Values estimated by a neural network for materials that may not exist.

ML-r2SCAN+U gives Ba2AlFeO5 in P21/c a conduction-band effective mass of 35 m0.

ML-r2SCAN+rVV10 predicts that C8INF4 in P212121 has a conduction-band effective mass of 5.3 m0.

ML-r2SCAN+rVV10 gives CsAtBr2 in R-3m, rhombohedral a conduction-band effective mass of 0.81 m0.

ML-r2SCAN meta-GGA predicts that La5As2O10Cl in C2/m, monoclinic has a conduction-band effective mass of 1.27 m0.

ML-r2SCAN meta-GGA gives La2CuPtO6 in R-3, rhombohedral a conduction-band effective mass of 2.16 m0.

ML-r2SCAN+rVV10 predicts that Sr2YCrSe5 in Cmc2_1, orthorhombic has a conduction-band effective mass of 1.35 m0.

ML-HSE06 with spin-orbit coupling where it matters, over all directions predicts that Ga2Si7C7N2 in Cm, monoclinic has a conduction-band effective mass of 0.40 m0.

ML-r2SCAN+U+rVV10 predicts that CsZr2I6 in C2/m, monoclinic has a conduction-band effective mass of 3.2 m0.

ML-r2SCAN meta-GGA predicts that Ba2H2O in P-3m1 has a conduction-band effective mass of 0.64 m0.

ML-r2SCAN meta-GGA gives BaBiBS4 in Imm2, orthorhombic a conduction-band effective mass of 0.61 m0.

ML-r2SCAN meta-GGA gives Ba3CaTa2S9 in P-3m1, trigonal a conduction-band effective mass of 0.32 m0.

ML-r2SCAN meta-GGA gives K3Y3ZrO8 in R-3m, rhombohedral a conduction-band effective mass of 0.82 m0.

ML-r2SCAN+rVV10 predicts that Ba2ZnCl6 in Pna2_1, orthorhombic has a conduction-band effective mass of 0.56 m0.

ML-r2SCAN meta-GGA gives PbZrMoO6 in R3m a conduction-band effective mass of 3.2 m0.

ML-r2SCAN+rVV10 gives Cd10Te4Se5S in Imm2, orthorhombic a conduction-band effective mass of 0.108 m0.

ML-HSE06 with spin-orbit coupling where it matters, over all directions predicts that CdV2O6 in P-31m has a conduction-band effective mass of 1.75 m0.